Estimates, from a fitted model

ML-estimated elastic constant C44 [GPa]:
Ho0.98Lu0.02 = 26
Fd-3m Zn0.74Fe0.18Co0.016Mg0.064Al1.99O4 = 150
Al0.8Co6.32W0.836Si0.044 = 160
Fm-3m Cu0.9Pt0.1 = 77
Ti0.9Li0.1B1.97 = 220
VTaCo = 80
Mn0.97Ni0.03F4 = 19